Properties predicted by machine learning for real and hypothetical materials (not simulated directly)

amorphous SiO2/HfO2 with an oxide layer of 50% Ca and 50% Ce, at 10.9×10¹⁴ cations/cm² | ML-r2SCAN meta-GGA (remark: a learned potential made the glass; this method failed a lab check; the HfO2 is largely crystalline) | threshold voltage shift ΔVth -0.632 V